The (3 1 0) facet of La$_{5}$CN$_{4}$ (space group I4/m, no. 87) was studied in ML-GGA-PBEsol, where its E$_{surf}$ equals 0.67 J/m^2.

Within ML-r²SCAN+U, the (0 1 0) facet of Ni$_{15}$ZnSi$_{8}$O$_{32}$ (space group C2/m, no. 12) is found to have an E$_{surf}$ of 1.98 J/m^2.

Within ML-r²SCAN, the (001) surface of MgCoNi2C (space group P4/mmm) is found to have an E$_{surf}$ of 1.96 J/m^2.

The (1 0 0) facet of SnRh$_{2}$Ca (space group Fm$\bar{3}$m, no. 225) was studied in ML-r²SCAN, where its E$_{surf}$ equals 1.24 J/m^2.

The (10-12) surface of Ti4SnBiN2 (space group P-6m2) was studied in ML-r²SCAN, where its E$_{surf}$ equals 1.10 J/m^2.

The (1 1 0) facet of IrLuP$_{2}$ (space group Pnma, no. 62) was studied in ML-r²SCAN, where its E$_{surf}$ equals 1.27 J/m^2.

The (11-20) surface of CsSbO3 (space group R3m) was studied in ML-r²SCAN+rVV10, where its E$_{surf}$ equals 0.73 J/m^2.

The (1 1 $\bar{1}$) facet of HfGeBr$_{4}$Cl$_{2}$ (space group Cm, no. 8) was studied in ML-r²SCAN, where its E$_{surf}$ equals 0.04 J/m^2.

The (1 0 1) facet of IrLa$_{3}$Ge$_{2}$ (space group Pnma, no. 62) was studied in ML-r²SCAN, where its E$_{surf}$ equals 0.81 J/m^2.

The (0 0 1) facet of Ru$_{4}$Eu$_{7}$Se$_{19}$ (space group C2/m, no. 12) was studied in ML-r²SCAN, where its E$_{surf}$ equals 0.44 J/m^2.

Within ML-r²SCAN, the (1 0 0) facet of MgPb$_{2}$O$_{3}$ (space group Cmc2$_{1}$, no. 36) is found to have an E$_{surf}$ of 0.20 J/m^2.

Within ML-r²SCAN, the (0001) facet of Mg$_{24}$AsN$_{15}$ (space group R$\bar{3}$, no. 148) is found to have an E$_{surf}$ of 1.22 J/m^2.